Estimates for ideal, clean interfaces

Pnma NiSi(011) on P4/mbm Nb3Si2(110)
functional: ML-estimated r2SCAN+rVV10
interfacial work of separation: 3.9 J m⁻²

film of R-3m RbSmSe<sub>2</sub> (10-14) on R-3m RbErS<sub>2</sub> (10-11)
functional: ML-estimated r2SCAN+rVV10
interfacial work of separation: 0.5 J m⁻²

P-6m2 TaN(11-20) on Pmmn RuB2(100)
functional: ML-estimated r2SCAN+rVV10
interfacial work of separation: 3.5 J m⁻²

film of P-3m1 HfTe<sub>2</sub> (0001) on R-3m Bi<sub>2</sub>Se<sub>3</sub> (0001)
functional: ML-estimated r2SCAN+rVV10
remark: this method failed a lab check: work of separation
interfacial work of separation: 0.3 J m⁻²